Machine-learning estimates, not calculations

| formula | space group | case | method | remark | result |
|---|---|---|---|---|---|
| monoclinic HfO2 | - | missing O atom beside Fe replacing a Hf atom | surrogate HSE06 | shallow levels aren't counted | transition level for -2/-3 relative to the VBM 5.61 eV |
| α-Al2O3 | - | Lu_Al-Se_O pair | surrogate HSE06 | shallow levels aren't counted | transition level for +4/+3 relative to the VBM 0.28 eV |
| wurtzite GaN | - | interstitial Be next to interstitial Be | ML-estimated HSE06 | shallow levels aren't counted | +4/+2 level, VBM-referenced 2.53 eV |
| monoclinic ZrO2 | - | substitutional O on the Zr sublattice beside La at a Zr site | ML-HSE06 | shallow levels aren't counted | position of the -3/-4 level above the VBM 4.41 eV |
| HfZrO4 | Pc | single Be interstitial and the Mg-on-Hf substitution on neighbouring sites, an ordered alloy | ML-estimated HSE06 | shallow levels aren't counted | ε(+2/0) − E_V 0.68 eV |
| β-Ga2O3 | C2/m | Sr on Ga's site next to Zn on Ga's site | ML-predicted HSE06 | shallow levels aren't counted | 0/-1 level, VBM-referenced 1.14 eV |